Within ML-r2SCAN with HSE06 band edges, TaRh3 on β-Ga2O3(001) (remark: this method failed a lab check) is found to have an n-type SBH of 0.52 eV.
the PtSn₂/BP(001) interface was studied in ML-r2SCAN with HSE06 band edges (remark: this method failed a lab check), where its n-type SBH equals 1.22 eV.
the Nb₄N₅/AlSb(001) interface was studied in ML-r2SCAN with HSE06 band edges (remark: this method failed a lab check), where its n-type SBH equals 1.12 eV.
Within ML-r2SCAN with HSE06 band edges, the ScGa/BP(110) interface (remark: this method failed a lab check) is found to have an n-type SBH of 1.25 eV.